- HgO4Rb2Si (I-4): ML-r2SCAN ΔHf -1.9 eV/atom